# Properties predicted by machine learning

compound  space group  method  plasma frequency [eV]
trigonal VNb2B2  P-3m1  ML-r²SCAN  4.31